{"formula": "LiY6Al3S14", "sg": "P3", "xc": "ML-r2SCAN+rVV10", "static dielectric constant ε0": 16.2}
{"formula": "La₃BeCrS₇", "sg": "P6₃, #173", "xc": "ML-r2SCAN and HSE06", "static dielectric constant ε0": 16.2}
{"formula": "Ba₃TeSe₂", "sg": "Immm, #71", "xc": "ML-r2SCAN+rVV10 and PBEsol+U", "static dielectric constant ε0": 12.4}
{"formula": "Tl3SnNbO5", "sg": "Cm", "xc": "ML-HSE06 hybrid DFT", "static dielectric constant ε0": 43.8}